Estimates, from a fitted model

Columns: ML-estimated volume per atom [Å³]; ML-estimated shear modulus [GPa]; ML-estimated highest phonon frequency [cm-1]; ML-estimated thermal conductivity [W m⁻¹ K⁻¹]; ML-estimated Debye temperature Θ_D [K]
B₄SbF₉ | 15.43, 5.2, 1358, 1.92, 180
SC₆N₂F₄ | 13.07, 4.5, 1964, 2.13, 210
K₃ScGe₃Br₃O₄ | 23.7, 14, 753, 1.09, 210
V4FeCrO8 | 10.54, 62, 696, 4.63, 530
B₇O₅F₁₁ | 12.21, 11, 1505, 4.36, 290
CuIr2Te3.91S0.09 | 23.1, 25, 240, 3.46, 160
LuScMnN | 15.85, 69, 486, 5.6, 360
Rb₂LiRhF₆ | 14.30, 26, 565, 1.43, 320
Ca4Tl2Cu2HgO10 | 13.61, 37, 635, 1.97, 310
Nb₀.₁₈Ti₀.₈₂S₂ | 19.09, 29, 391, 3.42, 330
K₂RbGaP₂ | 30.2, 11, 345, 1.14, 220
H6C4SCl4O2 | 14.27, 4.8, 3014, 1.45, 210
Nd2Fe3Sb4S12 | 21.5, 25, 356, 0.88, 260
KAs₂V₂Te₂H₆O₁₀ | 13.68, 15, 2202, 1.19, 270
K₂GaPtF₇ | 14.88, 20, 628, 1.44, 270
Ga₄Ge₆Ir₃ | 16.70, 59, 278, 8.7, 290